# ML estimates for real and hypothetical materials (not first-principles results)

Calculations on KNaMg4Zn4As4P2 in No. 109 with ML-HSE06 yield a high-frequency dielectric constant of 8. With ML-HSE06, we obtain for beryllium phosphide in No. 113 a high-frequency dielectric constant of 9. With ML-HSE06, we obtain for BiCrO4F in C2/m a high-frequency dielectric constant of 3.9. With ML-r2SCAN, we obtain for Sr2DyAsO6 in No. 14 a high-frequency dielectric constant of 3.8. Calculations on GdAlWO6 in No. 33 with ML-HSE06 yield a high-frequency dielectric constant of 4.2. Calculations on SrBe2P2 in No. 164 with ML-r2SCAN yield an electronic part of the relative permittivity at the r²SCAN level of 9. With ML-r2SCANh, we obtain for Sb3NbO7 in No. 40 a high-frequency dielectric constant of 5.1. With ML-r2SCAN, we obtain for SrLa4Al4TiO15 in No. 65 a high-frequency dielectric constant of 4.5. With ML-HSE06, we obtain for RbY4ScMoS12 in P-3 a high-frequency dielectric constant of 6.1. With ML-r2SCAN, we obtain for CsBeB3O6 in Cmcm an electronic part of the relative permittivity at the r²SCAN level of 2.5. With ML-r2SCAN, we obtain for KHI2 in No. 140 an electronic part of the relative permittivity at the r²SCAN level of 3.3. Calculations on HfMg14Zr2Nb7N25 in No. 44 with ML-r2SCAN yield a high-frequency dielectric constant of 8. With ML-r2SCAN, we obtain for Y3ScO4Br4 in No. 38 an electronic part of the relative permittivity at the r²SCAN level of 4.0. With ML-HSE06, we obtain for BeAl2Te2Se2 in No. 1 a high-frequency dielectric constant of 6.4. With ML-HSE06, on the structure from r2SCAN, we obtain for ScLaO3 in No. 62 an electronic contribution to the relative permittivity at the HSE06 level of 4.4. Calculations on Cu3ZnFe8O16 in No. 1 with ML-HSE06, on the structure from r2SCAN+U yield a high-frequency dielectric constant of 5.3. With ML-r2SCAN, we obtain for BaPb2O3 in No. 147 a high-frequency dielectric constant of 4.7. Calculations on Ti3SiSn4O12 in P-1 with ML-r2SCAN yield a high-frequency dielectric constant of 5.5. With ML-HSE06, we obtain for CaWO4Cl·2H2O in Cmcm a high-frequency dielectric constant of 2.8. Calculations on ordered Mg0.75Hg0.25S in No. 39 with ML-r2SCAN yield a high-frequency dielectric constant of 4.5. Calculations on Mo2(HPO3)F2 in Pbam with ML-HSE06 yield a high-frequency dielectric constant of 3.6. Calculations on LaZrNbO6 in No. 14 with ML-PBE0 yield a high-frequency dielectric constant of 4.2. Calculations on RbAg2I3 in P21 with ML-r2SCAN yield an electronic part of the relative permittivity at the r²SCAN level of 4.1. Calculations on Cu2Ge5Si3O18 in No. 218 with ML-HSE06 yield a high-frequency dielectric constant of 2.6.